Surrogate-model predictions

## tetragonal AgGaS₂(103) covered by rhombohedral Sr₃V₂O₈(011̄5)
ML-r2SCAN+rVV10 results
work of separation: 1.08 J m-2

## cubic HfB₁₂(111) covered by cubic ZrMo₂(111)
ML-r2SCAN+rVV10 results
work of separation: 7.63 J m-2